Neural-network predictions for possibly hypothetical materials:

compound & symmetry & system & theory & result \\
\hline
Li$_6$Ba$_8$Ca$_2$NF$_{23}$ & I4/mmm & 300 K & ML-r2SCAN meta-GGA & isotopically pure lattice thermal conductivity 1.9 W/(m K) \\
ScCo$_2$SiC(102) surface & Cmcm & - & ML-r2SCAN meta-GGA & adsorption energy of H by r2SCAN -0.8 eV \\